Machine-learning estimates for materials that may not exist (not calculations)

crystal  space group  case  method  remark  result
Ni₃P₈PdO₂₄  Cm, #8  -  ML-PBEsol+U  -  static relative permittivity 6.12
P63/mcm Y5Si3(0001) on F-43m CdS(110)  -  -  ML-r2SCAN+rVV10 with HSE06 band edges  this method failed a lab check  n-SBH 0.04 eV
F-43m DyNiSb(110) on I-42d CuBSe2(101)  -  -  ML-r2SCAN+rVV10 with HSE06 band edges  4f levels left out  valence band offset (DyNiSb relative to CuBSe₂) 0.67 eV
AgNi₂AlS₄  I4̄2m, #121  missing silver atom  ML-hybrid DFT (HSE06)  further charges may be stable  (0/-1) level relative to the valence band maximum 0.24 eV
Tl₂CdZnF₆  P4/mmm, #123  cadmium interstitial, optimal growth conditions for forming the defect  ML-r2SCAN with HSE06 band edges  further charges may be stable  formation energy ΔEf with the Fermi level at the center of the bandgap 2.12 eV
Ba₃CaTi₄O₁₂  I4mm, #107  neutral missing oxygen atom, O-rich  ML-DFT (r2SCAN)  -  formation energy 5.20 eV
NiAuSe₄  P2/m, #10  -  ML-hybrid DFT (HSE06)  -  estimated band gap Eg 0.00 eV
amorphous Mo55La26Hf19 oxide  -  -  ML-DFT (r2SCAN)  a learned potential made the glass  static dielectric constant 15.8